Crystal	Symmetry	Case	Theory	Remark	Result
Tl$_{2}$SmSr	P4/mmm	neutral Sm monovacancy	ML-r²SCAN	4f moments left out	change of the net moment by a vacancy 0.00 μB
HoIn	Pm-3m	-	ML-r²SCAN	-	resistivity times mean free path 20 ×10⁻¹⁶ Ω m²
MoOs$_{2}$Nb$_{3}$	Cmmm	-	ML-r²SCAN	-	interband ε2 (2 eV) 39
Ga$_{3}$Ir$_{2}$In	Cmcm	-	ML-r²SCAN	-	plasmonic quality −ε1/ε2 at 633 nm 0.2
Ir$_{16}$CoSi$_{15}$	Cm	-	ML-r²SCAN	-	lead of parallel spins over the best other order -4 meV per magnetic atom
WTi$_{4}$Sc$_{3}$N$_{8}$	R-3m	-	ML-r²SCAN	-	permittivity at 633 nm (ε1) -9
MgNH$_{2}$Br	Pmma	at 300 kelvin	ML-r²SCAN+rVV10	-	median speed (heat carriers) 2.6 km/s
Hg$_{2}$BaSiSeS$_{3}$	P1	at 300 kelvin	ML-r²SCAN	-	heat capacity weighted anharmonic linewidth percent of frequency 4.7
Fe$_{3}$InMg$_{2}$S$_{8}$	P3	-	ML-r²SCAN	-	mean phonon frequency 221 cm-1
Ag$_{5}$Zr	Cm	-	ML-r²SCAN	-	resistivity times mean free path along best axis 12 ×10⁻¹⁶ Ω m²
Ni4Rh7Ir	P-1	-	ML-r²SCAN	-	plasmonic quality −ε1/ε2 at 633 nm 0.8
In$_{6}$Mg$_{5}$Sc	Immm	-	ML-r²SCAN	-	reflectance (450 nm) 74 %
Hf$_{2}$Sc$_{2}$O$_{7}$	Fd-3m	-	ML-HSE	-	predicted least direct gap 4.4 eV
SnZr$_{2}$CaO$_{6}$	Pmn2$_{1}$	-	ML-HSE	-	density 5.3 g/cm³
Ta$_{3}$NaO$_{8}$	Pmmn	-	ML-r²SCAN	-	highest longitudinal phonon frequency at gamma 989 cm-1
AgRu$_{2}$Ge	P4/mmm	-	ML-r²SCAN	-	least unscreened plasma energy over polarisations 3.8 eV
monoclinic BiBa$_{2}$SbO$_{6}$	-	Nd on the Ba site, in the growth limit that most favours this defect	ML-r²SCAN with HSE06 band edges	further charges may be stable	formation energy with Fermi level at valence band top (charge +1) -0.6 eV
MnH30C25Br8NO8	R-3m	-	ML-r²SCAN + spin-orbit coupling	-	r2SCAN gap with the coupling 1.3 eV
Ba2ScTe5Au	P2/m	-	ML-r²SCAN+rVV10	-	longitudinal sound speed 3.0 km/s
PaCaKS$_{4}$	P2$_{1}$/m	-	ML-r²SCAN + spin-orbit coupling	-	conduction spin splitting 0 meV
Ta$_{2}$HfScC$_{4}$	P2/m	-	ML-r²SCAN	-	interband ε2 (2 eV) 10
Ga$_{2}$Zn$_{2}$Ca$_{3}$	Pbcm	-	ML-r²SCAN	-	elastic constant (C11) 80 GPa
SnPt$_{6}$Ti	P4/mmm	-	ML-r²SCAN	-	states at Fermi level 0.27 per eV per atom
Ca6CdMnO8	Ccc2	-	ML-r²SCAN+U shifted to the HSE06 gap	-	birefringence at 589 nm 0.018